crystal  symmetry  theory  ε2^inter(2 eV)
Si₁₅SnBi₄  P4/mmm, tetragonal  ML-r2SCAN+rVV10  23.6
RhAlSi  Amm2, orthorhombic  ML-DFT-r2SCAN  15.7
Ag3Sb5Te2AsSe  P3m1  ML-r2SCAN+rVV10  33.7
Y₂Zn₃Ga  Pmm2, orthorhombic  ML-DFT-r2SCAN  9.7